| Compound | Symmetry | System | Method | Result |
|---|---|---|---|---|
| Cu7Ag | #166 | - | ML-r²SCAN | size of the spin polarisation at Fermi level 7.8 % |
| TiGeO4 | I41/a | at 300 K | ML-r²SCAN | lattice thermal conductivity in 100 nm grains 7.6 W/(m K) |